The following values are all machine-learning estimates of the named functional's results, rather than calculations or measurements. Some random noise has been added.

Surrogate HSE06 | the first-neighbour pair formed by the Mn interstitial and interstitial Ti in Ge (Fd-3m) | neutral-state binding energy | 2.49 eV
In the surrogate HSE06 description of an extra Al atom between lattice sites directly beside substitutional Bi on the Ge site in SiGe, the binding energy (cost of moving the two defects far apart, all species neutral) is 0.2 eV.
For the defect binding energy (pair and separate parts all uncharged, positive means bound) for Zn on the Ge sublattice and Se on the Si sublattice side by side in SiGe, the surrogate HSE06 value is 2.1 eV.
For a system consisting of the first-neighbour pair formed by the Cl_Si substitutional defect and interstitial Cu in Si (Fd-3m), the surrogate HSE06 neutral complex binding energy is 1.9 eV.
In the case of a defect pair in silicon with one Zn atom in place of a host Si atom next to the vanadium interstitial, the pair stabilization energy (energy saved by combining two neutral defects into a neutral complex) from surrogate HSE06 is 2.2 eV.
The trap binding energy (last interstitial only, all species neutral, positive if trapped) obtained with surrogate HSE06 for Si (Fd-3m) containing one Ni atom in an interstitial position attached to a vacant site bordered by two Al in substitutional positions is 2.3 eV.
With the surrogate HSE06 functional, the binding energy for the first-neighbour pair formed by an extra Al atom between lattice sites and one Au atom in an interstitial position in SiGe, ordered as zinc blende (the real alloy is random) (remark: all defects neutral) works out to about 1.5 eV.
For reference, the surrogate HSE06 binding energy (separated minus paired, all defects neutral) for SiGe (F-43m) with an extra C atom between lattice sites sitting right next to O at an interstitial site is 0.5 eV.
According to surrogate HSE06, the neutral-pair binding energy for the N interstitial in the first coordination shell of the Nb_i defect in germanium equals 2.5 eV.
The short answer is that the surrogate HSE06 binding energy (drop in energy from two distant neutral defects to one neutral pair) for In on the Ge sublattice next to a single Be atom replacing Ge in SiGe, ordered as zinc blende (the real alloy is random) is 0.41 eV.
The surrogate HSE06 prediction for the pair binding energy (neutral charge states, negative if unbound) of a pair of adjacent defects in Si (Fd-3m) comprising a single Ag interstitial and the Pd interstitial is 0.94 eV.
Estimated interstitial trapping energy (energy before capture minus energy after, neutral charge states throughout) for the vacancy-centred Sn2V cluster in Si after capturing one Co atom in an interstitial position (surrogate HSE06): about 2.51 eV.
For reference, the surrogate HSE06 binding energy (energy released when two neutral defects form a neutral pair) for Ge (Fd-3m) containing one Cr atom in an interstitial position and substitutional Cl on the Ge site as nearest neighbours is 2.07 eV.
For the vacancy-dopant cluster N3V in Ge (Fd-3m) after capturing the Na_i defect, the sequential binding energy (energy with which the preformed neutral cluster holds one further neutral interstitial) expected from surrogate HSE06 is about 3.7 eV.
For a system consisting of P on the Ge sublattice in the first coordination shell of a single Au interstitial in Ge (Fd-3m), the surrogate HSE06 defect-pair binding energy (all species neutral, positive for attraction) is 0.49 eV.
The total association energy (energy released when the vacancy and all dopants come together, all species neutral) obtained with surrogate HSE06 for a cluster of one Te and three C substituted next to a vacancy in germanium is 3.0 eV.
In surrogate HSE06, the neutral-pair binding energy associated with Pt substituting for Si adjacent to one W atom in an interstitial position in silicon is about 2.1 eV.
